boron in molybdenum at 650 K | ML-DFT (r2SCAN) | free energy of grain boundary segregation -2.94 eV
Sn in Cu at 700 K | ML-DFT (r2SCAN) | free energy of grain boundary segregation -0.61 eV
mercury in aluminum at 700 K | ML-DFT (r2SCAN) | free energy of grain boundary segregation -0.42 eV
Tl in Ag at 550 K | ML-DFT (r2SCAN) | free energy of grain boundary segregation -0.25 eV
arsenic in ruthenium at 600 K | ML-DFT (r2SCAN) | free energy of grain boundary segregation -0.95 eV
molybdenum in ruthenium at 550 K | ML-DFT (r2SCAN) | free energy of grain boundary segregation -0.16 eV
lithium in copper at 900 K | ML-DFT (r2SCAN) | free energy of grain boundary segregation -0.23 eV
calcium in hexagonal close-packed cobalt at 750 K | ML-DFT (r2SCAN) | free energy of grain boundary segregation -1.35 eV
manganese in cobalt at 450 K | ML-DFT (r2SCAN) | free energy of grain boundary segregation -0.26 eV
lithium in hexagonal close-packed cobalt at 700 K | ML-DFT (r2SCAN) | free energy of grain boundary segregation -0.19 eV
calcium in ruthenium at 900 K | ML-DFT (r2SCAN) | free energy of grain boundary segregation -1.11 eV
bismuth in rhodium at 600 K | ML-DFT (r2SCAN) | free energy of grain boundary segregation -0.94 eV